| crystal | theory | remark | electron Schottky barrier [eV] |
|---|---|---|---|
| KF(100) with an YP(100) overlayer, lattice match 2 | ML-r2SCAN+rVV10 with HSE06 band edges | this method failed a lab check | 1.77 |
| Al6Ge5(10-11) with a HoTe(100) overlayer | ML-r2SCAN+rVV10 with HSE06 band edges | this method failed a lab check; 4f levels left out | 0.51 |
| YScO3(110) with a NbIr(101) overlayer | ML-r2SCAN+rVV10 with HSE06 band edges | this method failed a lab check | 2.49 |
| Cu2ZnSnS4(100) with a TiN(100) overlayer | ML-r2SCAN+rVV10 with HSE06 band edges | this method failed a lab check | 0.66 |
| Im-3m Cr(100) on I-4 ZnIn2Te4(100) | ML-r2SCAN+rVV10 with HSE06 band edges | this method failed a lab check | 0.86 |
| SnO(001) with a Ni3N(0001) overlayer | ML-r2SCAN+rVV10 with HSE06 band edges | this method failed a lab check | -0.15 |
| cubic ZrO2(111) with a CoSi2(111) overlayer | ML-r2SCAN+rVV10 with HSE06 band edges | this method failed a lab check | 1.06 |
| cubic ZrO2(111) with a Pd20Te7(01-12) overlayer | ML-r2SCAN+rVV10 with HSE06 band edges | this method failed a lab check | 1.68 |
| As2Se3(010) with a bcc W(110) overlayer | ML-r2SCAN+rVV10 with HSE06 band edges | this method failed a lab check | 1.31 |
| Bi2Se3(0001) with a LaRh2(111) overlayer | ML-r2SCAN+rVV10 with HSE06 band edges | this method failed a lab check | -0.58 |
| Pm-3m YPt3(100) on P4/nmm LaOF(001) | ML-r2SCAN+rVV10 with HSE06 band edges | this method failed a lab check | 3.57 |
| Cu2MgSiSe4(110) with a Tl(0001) overlayer | ML-r2SCAN+rVV10 with HSE06 band edges | this method failed a lab check | 0.85 |
| Ga3PO7(11-20) with a Ti6Ge5(010) overlayer | ML-r2SCAN+rVV10 with HSE06 band edges | this method failed a lab check | 1.27 |
| CaCN2(01-12) with a NbP(001) overlayer | ML-r2SCAN+rVV10 with HSE06 band edges | this method failed a lab check | 1.66 |
| BaZrN2(001) with a Ti8C5(01-12) overlayer | ML-r2SCAN+rVV10 with HSE06 band edges | this method failed a lab check | -0.15 |
| BaWO4(001) with a CoSi(100) overlayer | ML-r2SCAN+rVV10 with HSE06 band edges | this method failed a lab check | 1.65 |